These notes report only estimates from a machine-learned model of what the named methods would give, not calculations or measurements. Some random noise has been added.

In the surrogate r2SCAN+rVV10 description of the Au(111)/TiN(110) (rock salt structure) junction incorporating Cl at 5.9 atoms per nm² (remark: this method has passed no lab check, and failed one on pairs that react), the interfacial work of separation is 0.5 J/m2.
The work of separation after relaxation obtained with surrogate r2SCAN+rVV10 for Re(0001) on ZnO(10-10) (wurtzite structure) with 9.9e14 atoms/cm² of F trapped beneath the film (remark: this method failed a lab check: a work of adhesion's change between two substrates) is 1.0 J/m2.
The predicted work of separation after relaxation for Al(111) on rhombohedral trifluoride-type AlF3(01-12) with F at 3.5 atoms per nm² trapped beneath the film (remark: not checked against measurements), using surrogate r2SCAN, is 1.04 J/m².
The value we adopt for the surrogate r2SCAN+rVV10 relaxed work of separation of the Pt(111)-on-orthorhombic perovskite-type LaInO3(001) interface carrying a sheet density of 1.1e15 Cr atoms per cm² (remark: this method failed a lab check: a work of adhesion's change between two substrates) is 2.7 J/m2.
The predicted relaxed work of adhesion for the Ta(110)/Pd2Si(10-11) (Fe2P structure) junction incorporating 8.2 atoms of Cl per square nanometre (remark: this method has passed no lab check, and failed one on pairs that react), using surrogate r2SCAN+rVV10, is 0.48 J/m2.
Method: surrogate r2SCAN; property: relaxed separation work (lower of the values for leaving the impurity on the film or on the substrate); structure: the Rh(111)/Si-ended La2SiO5(010) (X1 oxyorthosilicate structure) boundary decorated with B at an areal density of 8.1 nm^-2 (remark: not checked against measurements); value: 1.6 J/m2.
We consider the La(111)/B-ended Ta2B(001) (CuAl2 structure) stack with S at a dose of 1.4e15 cm^-2 between the layers (remark: not checked against measurements), for which the surrogate r2SCAN relaxed work of separation is 0.1 J/m2.
